# Surrogate-model predictions (not calculations)

When amorphous (TiO2)0.537(B2O3)0.268(Al2O3)0.074(SiO2)0.121 is calculated with ML-r2SCAN+rVV10 (remark: a learned potential made the glass), the density ρ is 2.86 g cm⁻³.

We ran ML-DFT-r2SCAN on CuAu14Sb (Amm2) and found that its estimated VBM–CBM gap is 0.00 eV.

When SrB3C2N (Pmma) is calculated with ML-DFT-HSE06, the estimated VBM–CBM gap is 0.58 eV.

When Na2Ni3S4 (Fddd) (T/K = 300) is calculated with ML-DFT-r2SCAN, the lattice thermal conductivity κ_l in the absence of isotopic disorder is 2.12 W m⁻¹ K⁻¹.

We ran ML-r2SCAN+rVV10 on Zn3Cd2Hg3Te8 (Pmmm) and found that its rigidity modulus is 16.1 GPa.

When La10MnSn2HgPd10 (Fm-3m) is calculated with ML-DFT-r2SCAN, the estimated VBM–CBM gap is 0.00 eV.

When amorphous Ta87Ca4B9 is calculated with ML-DFT-r2SCAN (remark: a learned potential made the glass), the density ρ is 14.81 g cm⁻³.

We ran ML-DFT-r2SCAN on wolframite-type GaNbO4 and found that its static dielectric constant is 24.6.

We ran ML-DFT-HSE06 on RaPd(GeO3)2 (C2/c) and found that its optical dielectric constant is 3.44.

When the amorphous Hf0.6Zr0.4O2/InGaAs2 interface is calculated with ML-r2SCAN with hybrid band edges, after melting in r2SCAN (remark: this method failed a lab check), the ΔE_c (Hf0.6Zr0.4O2 relative to InGaAs2) is 2.62 eV.

We ran ML-r2SCAN+rVV10 with HSE06 band edges on Bi(0001) on MgF2(110) (rutile structure) and found that its n-type barrier height is 2.64 eV.

When La2Mg2In (C2/m) is calculated with ML-DFT-r2SCAN, the unscreened plasma frequency is 2.12 eV.

When a-SiO2/a-HfO2 (oxide layer: 75% Eu + 25% Pm) is calculated with ML-DFT-r2SCAN (remark: a learned potential made the glass; this method failed a lab check; the HfO2 is largely crystalline), the V_t shift is -0.440 V.

We ran ML-DFT-r2SCAN on PaScRu2 (Fm-3m) and found that its room-temperature resistivity is 13.1 μΩ cm.

We ran ML-DFT-r2SCAN on SbRu on amorphous HfO2 (remark: a learned potential made the glass; this method failed a lab check) and found that its Φ_m,eff is 4.67 eV.

When amorphous (SiO2)0.606(Bi2O3)0.29(ZrO2)0.103 is calculated with ML-r2SCAN+rVV10 (remark: a learned potential made the glass), the density ρ is 5.74 g cm⁻³.

We ran ML-DFT-r2SCAN on the (100) surface of AlNbO4 (C2/m) (from the bulk band edges) and found that its ionization potential is 9.99 eV.

When MgTe2W2O12 (R3) is calculated with ML-r2SCAN+U, the formation enthalpy is -1.82 eV atom⁻¹.

We ran ML-r2SCAN+rVV10 with HSE06 band edges on Fm-3m BaTe(100) on Cmc21 Ca3Ti2O7(100) and found that its ΔE_v (BaTe relative to Ca3Ti2O7) is 1.90 eV.

We ran ML-DFT-r2SCAN on Sr10As2Se7 (P21/c) and found that its m_h* is 1.34 m_0.

When the (100) face of Ba2Pt(OH)8 (P2_1/c) (from the bulk band edges) is calculated with ML-DFT-HSE06, the ionization potential is 5.82 eV.

We ran ML-RPBE on the (103) surface of ThPd2Ge2 (I4/mmm) and found that its RPBE adsorption energy of O is -1.29 eV.

When K3AuO2 (C2/c) is calculated with ML-DFT-r2SCAN, the formation enthalpy is -1.16 eV atom⁻¹.

We ran ML-DFT-r2SCAN on PrLu3Hf3Sn3F36 (R-3) (remark: without LO-TO splitting) and found that its top zone-centre optical mode is 671 cm^-1.

We ran ML-DFT-r2SCAN on SrAl2GaS6 (P2_1) (T/K = 300) and found that its lattice thermal conductivity κ_l in the absence of isotopic disorder is 1.37 W m⁻¹ K⁻¹.

We ran ML-DFT-r2SCAN on amorphous Si0.9Al0.1O0.386N1.043 (remark: a learned potential made the glass) and found that its static relative permittivity is 7.7.

When an In0.8125Ga0.1875As0.375P0.625/Hg0.25Zn0.75Te heterostructure on Al0.3125Ga0.6875Sb(001) is calculated with ML-HSE06 with spin–orbit coupling (remark: this method failed a lab check), the ΔE_c (Hg0.25Zn0.75Te relative to In0.8125Ga0.1875As0.375P0.625) is 0.81 eV.

We ran ML-DFT-r2SCAN on Ac2(CN2)Se2 (C2/m) and found that its estimated VBM–CBM gap is 3.21 eV.

When the hexagonal PbI2(0001) [4H polytype]/cubic Y2O3(110) interface is calculated with ML-r2SCAN+rVV10 with HSE06 band edges, the ΔE_v (PbI2 relative to Y2O3) is -0.41 eV.

When ScZr2Pd (I4/mmm) is calculated with ML-DFT-r2SCAN, the unscreened plasma frequency is 3.58 eV.

When BaSr8BeTe10 (P-1) is calculated with ML-DFT-HSE06, the optical dielectric constant is 5.35.

We ran ML-r2SCAN with HSE06's shift on amorphous Ag9Si5As5Se81 (remark: a learned potential made the glass; this method failed a lab check) and found that its estimated Tauc bandgap E_g is 1.07 eV.